Estimates for ideal, clean interfaces

Pnma MoO3(100) on P21/c NdSe2(100); ML-estimated r²SCAN+rVV10; ideal work of separation (W_sep): 0.57 J/m²
indium(110) (I4/mmm)/calcium tungstate (001) (I4_1/a) junction; ML-estimated r²SCAN+rVV10 (remark: this method failed a lab check: work of separation); ideal work of separation (W_sep): 0.36 J/m²
tungsten carbide (10-10) (P-6m2)/cobalt(II,III) oxide (100) (Fd-3m) junction; ML-estimated r²SCAN+rVV10 (remark: this method failed a lab check: work of separation); ideal work of separation (W_sep): 3.01 J/m²
strontium zirconate (101) (Pnma)/Sr3Sn2O7(100) (Cmcm) junction; ML-estimated r²SCAN+rVV10; ideal work of separation (W_sep): 2.71 J/m²
terbium nitride (100) (Fm-3m)/BaMg2Bi2(0001) (P-3m1) junction; ML-estimated r²SCAN+rVV10; ideal work of separation (W_sep): 0.94 J/m²
scandium trialuminide (110) (Pm-3m)/niobium nitride (10-12) (P-6m2) junction; ML-estimated r²SCAN+rVV10; ideal work of separation (W_sep): 3.68 J/m²
Pbcn W2C(101) on Fm-3m YH2(111); ML-estimated r²SCAN+rVV10; ideal work of separation (W_sep): 2.84 J/m²
CoAl(110) on BaO-ended BaZrO3(001) (cubic perovskite structure); ML-estimated r²SCAN+rVV10 (remark: this method failed a lab check: a work of adhesion's change between two substrates); separation work: 0.83 J/m²
YPd3(111) (Pm-3m)/Pt2Ge(11-21) (P-62m) junction; ML-estimated r²SCAN+rVV10; ideal work of separation (W_sep): 3.12 J/m²
triiron silicide (100) (Fm-3m)/FeCo(110) (Pm-3m) junction; ML-estimated r²SCAN+rVV10; ideal work of separation (W_sep): 4.75 J/m²
TiGa3(112) (I4/mmm)/BaAg5(11-21) (P6/mmm) junction; ML-estimated r²SCAN+rVV10; ideal work of separation (W_sep): 1.82 J/m²
nickel subsulfide (01-12) (R32)/indium(110) (I4/mmm) junction; ML-estimated r²SCAN+rVV10; ideal work of separation (W_sep): 2.11 J/m²
Cu6Sn5(100) (C2/c)/beryllium selenide (110) (F-43m) junction; ML-estimated r²SCAN+rVV10 (remark: this method failed a lab check: work of separation); ideal work of separation (W_sep): 0.69 J/m²
palladium(001) in contact with B-terminated vanadium diboride (0001); ML-estimated r²SCAN+rVV10 (remark: this method has passed no lab check, and failed one on pairs that react); separation work: 4.35 J/m²
PtCoO2(0001) (R-3m)/Ti3Ge(101) (I-4) junction; ML-estimated r²SCAN+rVV10; ideal work of separation (W_sep): 6.62 J/m²
Pm-3m YbIn(110) on Pnnm CuSe2(101); ML-estimated r²SCAN+rVV10; ideal work of separation (W_sep): 2.39 J/m²
tantalum(110) in contact with α-silicon nitride-structured silicon nitride (10−10); ML-estimated r²SCAN+rVV10 (remark: this method failed its lab check); separation work: 3.42 J/m²
lanthanum monosulfide (100) (Fm-3m)/YZn(100) (Pm-3m) junction; ML-estimated r²SCAN+rVV10; ideal work of separation (W_sep): 1.39 J/m²
cobalt disilicide (110) (Fm-3m)/tin(110) (I4_1/amd) junction; ML-estimated r²SCAN+rVV10; ideal work of separation (W_sep): 1.88 J/m²
P63/mmc Lu(10-11) on Pm-3m MgAg(110); ML-estimated r²SCAN+rVV10; ideal work of separation (W_sep): 2.28 J/m²
tin(100) (I4_1/amd)/Zr5Te6(10-11) (P-3m1) junction; ML-estimated r²SCAN+rVV10; ideal work of separation (W_sep): 0.76 J/m²
tungsten carbide (10-10) (P-6m2)/diplatinum silicide (100) (I4/mmm) junction; ML-estimated r²SCAN+rVV10; ideal work of separation (W_sep): 3.45 J/m²
Fm-3m Al(100) on Pnma SnSe(100); ML-estimated r²SCAN+rVV10 (remark: this method failed a lab check: work of separation); ideal work of separation (W_sep): 0.57 J/m²
P-6m2 NbN(10-10) on Cmcm CrB(021); ML-estimated r²SCAN+rVV10; ideal work of separation (W_sep): 4.41 J/m²